Approximate values: calculated results with some random noise added.

The approximate r2SCAN value of the binding energy (B_Ga[0] + N_As[0] -> (B_Ga–N_As)[0], positive = bound) for the (N_As–B_Ga) defect complex in GaAs is -0.63 eV.
The approximate r2SCAN result for the binding energy (V_S[0] + H_i[-1] -> (V_S–H_i)[-1], positive = bound) of the (H_i–V_S) defect complex in cubic ZnS is 1.65 eV.
Question: For the (H_i–V_O) defect complex in theta-Al2O3, what is the binding energy (neutral defects, positive = bound) in approximate HSE06? Answer: 1.89 eV.
For the transition level ε(0/-1) measured down from the CBM of B on Ga's site next to interstitial F in wurtzite GaN (P63mc) (remark: B_Ga–F_i can rearrange into a lower defect), approximate HSE06 yields about 1.4 eV.
In approximate r2SCAN (Ansatz, unrelaxed, k points: 4), the E_seg relative to the bulk associated with Al for Si in the film (site 7, with 5 Ti, 2 Ge and 1 Si as neighbours) at a contact of amorphous Ti0.50(Si,Ge)0.50 on Si0.5Ge0.5, sample 3 is about -0.2 eV.
Question: For the (H_i–Sc_Hf) defect complex in monoclinic HfO2 (P2_1/c), what is the binding energy (Fermi energy at the conduction band edge, positive = bound) in approximate HSE06? Answer: about -0.39 eV.
The value we adopt for the approximate r2SCAN+rVV10 with HSE06 band edges band offset CBM(C) − CBM(Tl2O) of Fd-3m C(100) on R-3m Tl2O(0001) is 4.40 eV.
If approximate PBE0 is used for Mg on Ge's site in α-quartz GeO2 (P3121) (remark: the host may rearrange around Mg_Ge(0)), the resulting acceptor ionization energy (0/-1) is about 2.82 eV.
Q: What is the approximate r2SCAN+rVV10 with HSE06 band edges n-type Schottky barrier height for I4/mmm Pa(110) on I-42d ZnSiAs2(101) (remark: this method failed a lab check: a barrier's change between two metals on one substrate)? A: 0.60 eV.
At the approximate HSE06 level, the binding energy (neutral defects, positive = bound) for Sb on Sn's site next to interstitial H in rutile SnO2 (P42/mnm) is -0.33 eV.
Question: For the (H_i–C_O) defect complex in c-In2O3, what is the transition level ε(+1/-1) measured from the VBM in approximate r2SCAN? Answer: about 2.0 eV.
According to approximate HSE06, the energy to transfer the dopant from the Si0.75Ge0.25 interior to the interface for N in place of Ge or Si at the interface of Si0.75Ge0.25 on Si(110) (1.19×10¹⁴ per cm²) (remark: another sort of site lies lower; the alloy is an ordered stand-in) equals about 0.05 eV.
The entry for Cmcm Hf3AlN(001) on Imma Ca3GeO(110) (remark: this method failed a lab check: a barrier's change between two metals on one substrate) records the approximate r2SCAN+rVV10 with HSE06 band edges p-type Schottky barrier height as 0.49 eV.
